Pb2Al2Zr2BaO12 (P-1) was studied in ML-HSE, where its electronic contribution to the dielectric constant equals 4.01.
MoGd2O6 (I4_1/acd) was studied in ML-r2SCAN+U, where its electronic contribution to the dielectric constant equals 4.30.
Cd2Cr3Pr3CaO12 (P-1) was studied in ML-HSE, where its electronic contribution to the dielectric constant equals 4.63.
KH2PO2 (C2/c) was studied in ML-HSE, where its electronic contribution to the dielectric constant equals 2.23.
Within ML-r2SCANh, BaAsO2Br (Cmcm) is found to have an electronic contribution to the dielectric constant of 3.54.
C7H10O5 (P2_1) was studied in ML-HSE, where its electronic contribution to the dielectric constant equals 2.40.
cubic perovskite MgCsF3 was studied in ML-r²SCAN, where its electronic contribution to the dielectric constant equals 2.29.
Within ML-r²SCAN, LaAsO4 (P3121) is found to have an electronic contribution to the dielectric constant of 3.42.